Estimates, from a fitted model

# ML-estimated thermal conductivity [W/(cm K)]; ML-estimated melting point T_m [K]; ML-estimated Debye temperature [K]; ML-estimated bulk modulus [gigapascals]
As2HfNb2 0.11, 2202, 339, 152
GaRuTi (F-43m) 0.076, 1669, 393, 178
F3LiTl2 0.0079, 645, 165, 27.3
Ce4NaS8Y 0.011, 1933, 286, 68
As3Ca3Ga 0.018, 1553, 304, 51
Fe4Rb7Se8 (C2/c) 0.013, 1077, 163, 20.6
Cs2PdSe2 0.010, 1003, 147, 27.7
HfO1.96S0.04 0.066, 2791, 472, 200
K1.2Gd0.1Ta0.9Cl6 0.0070, 654, 145, 11.4
BeEuNd2O5 0.025, 2091, 404, 138
FeGe2O7Pr 0.033, 1541, 433, 126
Cs2F9Pb2Sb 0.0046, 766, 174, 23.1
AsCd2 0.017, 870, 185, 58
In0.05Ge0.95 0.10, 823, 319, 68
Sr2GeO4 0.026, 2056, 401, 88
Gd2.97Pb0.03Fe5O12 0.044, 1869, 493, 157
Zr0.8Ti0.2CoSb 0.12, 1857, 394, 133
Cl13SeYb3 0.008, 680, 162, 16.5
BiNi3 0.17, 1228, 250, 142
CoSb2Pd6 0.18, 1302, 225, 149
As12Rh4Y 0.037, 1429, 348, 129
GeO3Zn 0.072, 1595, 491, 195
Ag2.4Ce2CsLi0.6Te5 0.0057, 1212, 145, 25.5
S3SiZn 0.022, 1073, 303, 39.3